Machine-learning estimates, not calculations

estimated r2SCAN+rVV10 run on TiTc(100)/CdZnTe2(001) [zincblende (100)] junction (remark: this method failed a lab check: work of separation) finished: work of separation = 2.6 J/m²
estimated r2SCAN+rVV10 run on cubic HfO2(110)/Sr3GeO(100) junction finished: work of separation = 1.2 J/m²
estimated r2SCAN+rVV10 run on P4/mmm FePt(001) on P41212 SiO2(100) (remark: this method failed a lab check: work of separation) finished: work of separation = 2.4 J/m²
estimated r2SCAN+rVV10 run on Fe3Al(110)/Au(100) junction finished: work of separation = 3.6 J/m²